A fitted model's guesses (not simulated directly)

| compound | space group | system | method | formation energy [eV] |
|---|---|---|---|---|
| KSn3Te4 | Cmmm | neutral Te vacancy, Te-rich | ML-r²SCAN | 1.2 |
| tetragonal Be5PtTe6 | P-4m2 | neutral Be vacancy (V(Be)), Be-rich | ML-r²SCAN | 1.8 |